Calculated results with some random noise added

alumina (Al₂O₃) (R3̄c, No. 167), migration of the Pt interstitial, corundum, net charge 0; approximate DFT (r2SCAN) (remark: r2SCAN's barrier changed by +0.32 eV from the smaller supercell to the larger, so it may not be converged in the cell's size); migration energy (E_m) for three-dimensional transport 1.02 eV
YAG (Y₃Al₅O₁₂) (Ia3̄d, No. 230), migration of the K interstitial, garnet, singly positive; approximate DFT (r2SCAN) (remark: 1 of the search's elastic bands or relaxations gave no result, which could hide a lower path); migration energy (E_m) for three-dimensional transport 0.86 eV
GaAs (F-43m), P migration by the vacancy mechanism, zinc-blende, on As's site, paired with a vacancy of As, charge +1; approximate DFT (r2SCAN); migration energy (E_m) for three-dimensional transport 2.49 eV
cadmium telluride (CdTe), vacancy-mediated Ca diffusion on the Cd sublattice, doubly negative; approximate DFT (r2SCAN); migration energy (E_m) for three-dimensional transport 1.31 eV
HfZrO4 (Pc), In migration by the interstitial mechanism, ordered ferroelectric, charge +3; approximate DFT (r2SCAN) (remark: r2SCAN's barrier changed by +0.40 eV from the smaller supercell to the larger, so it may not be converged in the cell's size); migration barrier along [1 0 0] 2.45 eV
BeO (P63mc), Ta migration by the interstitial mechanism, wurtzite, charge +2, unpaired electrons: 1; approximate DFT (r2SCAN); migration barrier in the (0 0 1) plane 1.96 eV
tin monoxide (SnO) (P4/nmm, No. 129), migration of the Cr interstitial, tetragonal, singly positive, unpaired electrons: 3; approximate DFT (r2SCAN) (remark: If the spin changes on the way, to 5 unpaired electrons, the barrier in r2SCAN could be as low as 1.24 eV; If the spin changes on the way, to 5 unpaired electrons, the barrier in HSE06 could be as low as 1.06 eV); migration barrier in the (0 0 1) plane 1.5 eV
Sc2O3 (Ia-3), In migration by the vacancy mechanism, bixbyite, on Sc's site, paired with a vacancy of Sc, charge -3; approximate DFT (r2SCAN); migration energy (E_m) for three-dimensional transport 2.29 eV
yttrium oxyfluoride (YOF) (R3̄m, No. 166), migration of the Hf interstitial, rhombohedral, net charge +4; approximate DFT (r2SCAN) (remark: r2SCAN's barrier changed by +0.34 eV from the smaller supercell to the larger, so it may not be converged in the cell's size; In r2SCAN the search met a form with two or more host atoms on other elements' sites, 3.1 eV under the path's top; The lowest form's or the saddle's largest moves, in the smaller cell and then in HSE06, add up to over 0.8 Å, so HSE06's value is less sure); migration barrier in the (0 0 1) plane 3.17 eV
ordered Si₀.₅Ge₀.₅ (F4̄3m, No. 216), migration of the Br interstitial, ordered zinc-blende, singly negative; approximate DFT (r2SCAN); migration energy (E_m) for three-dimensional transport 1.27 eV
lanthanum oxide (La₂O₃) (P3̄m1, No. 164), migration of the Li interstitial, hexagonal, singly positive; approximate hybrid DFT (HSE06) (remark: The lowest form's or the saddle's largest moves, in the smaller cell and then in HSE06, add up to over 0.8 Å, so HSE06's value is less sure); migration barrier in the (0 0 1) plane 0.12 eV
InGaAs2 (P-4m2), C migration by the interstitial mechanism, ordered zinc-blende, charge 0, unpaired electrons: 2; approximate DFT (r2SCAN) (remark: The search reached its limit of time before it had tried every likely hop, so a lower path is likelier than usual; In r2SCAN, with 0 unpaired electrons, a form that isn't compact lies up to 0.2 eV below the one that the barrier counts from; In r2SCAN, at the highest saddle, a mostly filled level lies 0.22 eV above the host's conduction edge, so with that method's gap the defect may not hold this charge there; In HSE06 the form with 0 unpaired electrons is 0.08 eV lower, and its own barrier is 0.68 eV); migration barrier in the (0 0 1) plane 0.41 eV
tungsten disulfide (WS₂) (P6₃/mmc, No. 194), migration of the Fe interstitial, bulk 2H, singly positive, unpaired electrons: 3; approximate hybrid DFT (HSE06); migration barrier in the (0 0 1) plane 0.09 eV
strontium titanate (SrTiO₃) (I4/mcm, No. 140), migration of the Ru interstitial, tetragonal, net charge +4, unpaired electrons: 2; approximate DFT (r2SCAN) (remark: The search reached its limit of time before it had tried every likely hop, so a lower path is likelier than usual; The test that the top is a first-order saddle didn't settle); migration energy (E_m) for three-dimensional transport 0.3 eV
indium oxide (In₂O₃) (Ia3̄, No. 206), vacancy-mediated Fe diffusion on the In sublattice, bixbyite, triply negative, unpaired electrons: 5; approximate DFT (r2SCAN); migration energy (E_m) for three-dimensional transport 1.8 eV
tungsten (W), migration of the N interstitial; approximate DFT (r2SCAN); migration energy (E_m) for three-dimensional transport 1.29 eV
Y2O3 (Ia-3), Ni migration by the interstitial mechanism, bixbyite, charge 0; approximate DFT (r2SCAN); migration energy (E_m) for three-dimensional transport 1.5 eV
zinc telluride (ZnTe), migration of the Si interstitial, doubly positive; approximate hybrid DFT (HSE06); migration energy (E_m) for three-dimensional transport 1.37 eV